Surrogate-model predictions

estimated r2SCAN+rVV10 run on Fm-3m HfC(100) on P4/mmm MnPt(001) finished: work of separation = 2.88 J/m²
estimated r2SCAN+rVV10 run on Fm-3m HfC(100) on P4132 Mo3Al2C(100) finished: work of separation = 3.22 J/m²
estimated r2SCAN+rVV10 run on hafnium nitride (100) on copper diselenide (101) finished: work of separation = 2.49 J/m²
estimated r2SCAN+rVV10 run on iron (110) on ErMg (111) finished: work of separation = 3.05 J/m²
estimated r2SCAN+rVV10 run on PtSn₂ (110) on TaRuSb (110) (remark: this method failed a lab check: work of separation) finished: work of separation = 2.85 J/m²
estimated r2SCAN+rVV10 run on iron rhodium (111) on Nb₃Te (111) finished: work of separation = 4.39 J/m²
estimated r2SCAN+rVV10 run on R-3m B(11-20) on P-4m2 AlGaAs2(100) [zincblende (110)] finished: work of separation = 1.82 J/m²
estimated r2SCAN+rVV10 run on Fd-3m LuIr2(100) on Fm-3m Cs2TeBr6(100) (remark: this method failed a lab check: work of separation) finished: work of separation = 0.6 J/m²
estimated r2SCAN+rVV10 run on Im-3m Ta(111) on P-4m2 AlInAs2(100) [zincblende (110)] (remark: this method failed a lab check: work of separation) finished: work of separation = 3.02 J/m²
estimated r2SCAN+rVV10 run on Fm-3m LiBr(100) on R-3m KBiS2(11-20) finished: work of separation = 0.34 J/m²
estimated r2SCAN+rVV10 run on Im-3m Nb(100) on Fm-3m ScB12(100) finished: work of separation = 5.14 J/m²
estimated r2SCAN+rVV10 run on hafnium monosilicide (001) on indium (101) finished: work of separation = 1.7 J/m²